Formula, Symmetry, System, Method, Remark, Result
Yb3Ni7B2, R-3m, (10-17) surface, ML-DFT (r2SCAN), -, surface energy per unit area 1.77 J/m2
Ga2(CN2)3, R-3c, "(10-14) surface, from the bulk band edges", ML-DFT (r2SCAN), -, E_vac − E_VBM 7.23 eV
film of ZrSi2(001) (Cmcm) on CaIn2P2(0001) (P63/mmc), -, -, ML-r2SCAN+rVV10 with HSE06 band edges, this method failed a lab check, n-type SBH 1.06 eV
"crystalline Hf3V/HfO2 stack, with 4.5 O/nm² at the interface", -, -, ML-DFT (r2SCAN), a learned potential made the glass; this method failed a lab check, effective workfunction Φ_eff 3.55 eV
KTl8SbTe6, I4/m, -, ML-G0W0 with spin-orbit coupling, -, estimated VBM–CBM gap 0.56 eV
KCuHgS2, P2/c, -, ML-G0W0 with spin-orbit coupling, -, estimated VBM–CBM gap 2.69 eV
Cs2NpCl4F2, I4/mmm, -, ML-hybrid DFT (HSE06), -, estimated VBM–CBM gap 3.78 eV
"P-31m CdAs2O6(10-10) on P42/mnm SnO2(100), fit 2", -, -, ML-r2SCAN+rVV10 with HSE06 band edges, -, valence band lineup (CdAs2O6 measured from SnO2) -0.50 eV